a tetragonal Sr3Ti2O7(001)/trigonal BaSb2O6(10-11) junction, lattice match 2 was studied in ML-r2SCAN+rVV10 (remark: this method failed a lab check), where its ideal work of separation equals 1.07 J m-2.

A Li substitutional on Cd in Cu2CdSnSe2S2 [Fmm2] was studied in ML-r2SCAN with HSE06 band edges (remark: further charges may be stable), where its charge-state transition level (0/-1) referenced to the VBM equals 0.03 eV.

Within ML-r2SCAN, quasi-harmonic to first order, the Ru-Pt compound Ru4Pt3 [I4/mmm] is found to have a r2SCAN-calculated average linear thermal expansivity at room temperature of 8.0 ×10⁻⁶ K⁻¹.

Within ML-LDA, scandium platinum germanide (ScPtGe) [Pnma] is found to have a shear modulus of 64 GPa.

Within ML-HSE06, RuNb7Si8O32 [I-42m] is found to have a predicted energy gap of 1.08 eV.

Zn2HgTe3Se6 [I4/m] was studied in ML-r2SCAN+rVV10, where its κL (avg., isotopically pure, 300 K, r2SCAN-BTE) equals 0.77 W/(m K).

Within an ML model of a dielectric-dependent hybrid+SOC, a β-(Al0.75Ga0.25)2O3/β-(Al0.625Ga0.375)2O3 heterostructure (substrate: β-Al0.5Ga1.5O3(−201)) (remark: this method failed a lab check) is found to have a valence band offset of β-Al1.5Ga0.5O3 with respect to β-Al1.25Ga0.75O3 of -0.08 eV.

Within ML-r²SCAN, Tl2SiSe [I-42d] is found to have an ε(0) of 27.5.

Within ML-r2SCAN+U+rVV10, strontium vanadium bromide (Sr2VBr6) [P2_1/c] is found to have a hole effective mass mp* of 20.0 m₀.

Within ML-HSE06, Zr2P4O11F6 [C2/m] is found to have a predicted energy gap of 6.31 eV.

amorphous Sb34Ge15Te51 was studied in ML-r2SCAN with HSE06's shift (remark: a learned potential made the glass; this method failed a lab check), where its predicted Tauc bandgap Eg equals 0.52 eV.

The (11-2) surface of ScNi3Se16 [P-1] was studied in ML-r2SCAN+rVV10, where its surface energy per unit area equals 0.32 J m-2.

Within ML-r²SCAN, strontium samarium germanide (SrSmGe2) [Amm2] is found to have a plasma energy ħω_p of 2.90 eV.

Within ML-r²SCAN, the (110) surface of Hf2TiP2 [P4/mbm] is found to have a surface energy per unit area of 1.98 J m-2.

Within ML-r²SCAN, the Li-Pt-In-Sn compound LiPt2In2Sn [R3m] is found to have a bulk modulus B0 of 101 GPa.

the (110) tantalum(V) fluoride surface [I4/m] was studied in ML-r2SCAN+rVV10, where its surface energy per unit area equals 0.19 J m-2.

Within ML-r2SCAN+rVV10 with HSE06 band edges, Ir(111) on Si3N4(10−10) (β-silicon nitride structure) is found to have a Schottky barrier to the conduction band of 3.98 eV.

Within ML-r2SCAN+rVV10 with HSE06 band edges, I4/mmm TiAl3(101) on Fdd2 Au2O3(010) (remark: this method failed a lab check) is found to have a Schottky barrier to the conduction band of 1.03 eV.

lutetium molybdenum oxide (Lu2MoO6) [C2/c] was studied in ML-r²SCAN, where its κL (avg., isotopically pure, 300 K, r2SCAN-BTE) equals 2.65 W/(m K).

Within ML-r2SCAN+rVV10, the Mo-La compound MoLa2 [Cmcm] is found to have a shear modulus of 17.3 GPa.

Within ML-r²SCAN, an isolated Tm solute atom in indium metal [Fm-3m] is found to have a solution energy referenced to the solute's elemental chemical potential of -1.23 eV.

Within ML-HSE06, F vacancy in Ba2TeF2 [I4/mmm] (remark: further charges may be stable) is found to have a charge-state transition level (0/-1) referenced to the VBM of 2.98 eV.

Within ML-r2SCAN+rVV10, MgGaIO6 [P4_2nm] is found to have a hole effective mass mp* of 2.08 m₀.

Within ML-r²SCAN, Al–Ir metallic glass (89 at.% Al and 11 at.% Ir) (remark: a learned potential made the glass) is found to have a density of 4.61 g/cm³.